Surrogate-model predictions.

Task: estimate the ML-HSE06 with spin-orbit coupling where it matters, averaged at 300 K, over all directions result for Mg₄SiN₄ (P2₁/m).
Answer: mean hole mass in HSE06 2.0 mₑ

Q: What does ML-r²SCAN+rVV10 give for a dilute Rh solute in bismuth (R3̄m)?
A: The heat of solution from its element is 1.2 eV.

Task: estimate the ML-HSE06 + spin-orbit coupling result for a Si₀.₉₃₇₅Ge₀.₀₆₂₅/Si₀.₅Ge₀.₄₆₈₇₅Sn₀.₀₃₁₂₅ heterostructure (substrate: GaP(001)) (remark: this method failed a lab check).
Answer: hole barrier from the first layer into the second -0.5 eV

Q: What does ML-DFT (r2SCAN) give for Mo₀.₅₄Al₀.₂N₀.₂₆ glass (remark: a learned potential made the glass)?
A: The density is 7.6 g/cm³.

Task: estimate the ML-DFT (r2SCAN) result for a (112̄)-oriented Eu₃Zn₂As₄ surface (C2/m).
Answer: work function 3.6 eV

Task: estimate the ML-DFT (r2SCAN) result for the (110) surface of Ba8W7SmN24 (P1).
Answer: surface energy 0.7 J/m²

Q: What does ML-r²SCAN+rVV10 give for Li₃LaI₆ (C2/m)?
A: The formation energy is -1.5 eV per atom.

Task: estimate the ML-DFT (r2SCAN) result for Sr₃Ga₂Si₂ (Immm).
Answer: estimated band gap 0.0 eV